# Approximate values from a learned model for known or invented materials (not calculations)

With ML-DFT (r2SCAN), we obtain for the Ti–Si exchange defect in Ti10Si7 [P-31m] (charge: 0) a close anti-site pair energy of 3.53 eV.
Calculations on the O vacancy (VO) in Ba2Sr(BO3)2 [R-3m] with ML-hybrid DFT (HSE06) (remark: further charges may be stable) yield an E(+/0) - E_VBM of 3.21 eV.